A fitted model's guesses for possibly hypothetical materials (not calculations)

With ML-r²SCAN+rVV10, we obtain for sodium hyperoxide (NaO$_{2}$) in P4$_{2}$/mnm, no. 136 a hole effective mass m$_{h}$* of 5.8 m₀. Calculations on Rb$_{3}$La$_{2}$AmTe$_{6}$ in C2/m, no. 12 with ML-r²SCAN+rVV10 yield a m$_{e}$* of 6.7 m₀. With ML-DFT-r2SCAN, we obtain for CoAl$_{3}$ in Cmcm, no. 63 a plasma energy ħω_p of 3.46 eV. Calculations on Hf$_{2}$PtZn in Fm$\bar{3}$m, no. 225 with ML-DFT-r2SCAN yield a predicted energy gap of 0.00 eV. With ML-DFT-HSE06, we obtain for a Te-on-Ba antisite in MgBa$_{2}$Te$_{3}$ in Cm, no. 8 (remark: further charges may be stable) an E(0/-) - E$_{VBM}$ of 1.42 eV. Calculations on the (100) surface of YScGa in Pnma, no. 62 with ML-DFT-r2SCAN yield a specific surface energy of 1.30 J m⁻². With an ML model of a learned potential, we obtain for amorphous Si56Ti27Sc17 oxide a ρ$_{mass}$ of 2.80 g/cc. Calculations on the (100) surface of Ti$_{2}$GaSi$_{15}$Ru$_{12}$ in P4/mmm, no. 123 with ML-DFT-r2SCAN yield a specific surface energy of 1.79 J m⁻². Calculations on In/Ca site exchange in LaCaIn$_{2}$ in Pmmn, no. 59 (charge: 0) with ML-DFT-r2SCAN yield a formation energy of a close antisite pair of 1.22 eV. With ML-DFT-r2SCAN, we obtain for Ga$_{2}$Ti$_{2}$O$_{7}$ in C2/m, no. 12 (remark: without LO-TO splitting) an ω$_{max}$(Γ) of 933 cm^-1. With ML-DFT-r2SCAN, we obtain for NdEuTa$_{2}$O$_{4}$ in R3, no. 146 an average lattice thermal conductivity κ$_{L}$ at 300 K without isotope scattering (Boltzmann transport equation, r2SCAN) of 8.6 W/mK. Calculations on Hf$_{3}$Lu/amorphous ZrO$_{2}$, with 2 interfacial O atoms per nm² with ML-DFT-r2SCAN (remark: a learned potential made the glass) yield a work of separation W$_{sep}$ without relaxation of 4.55 J m⁻².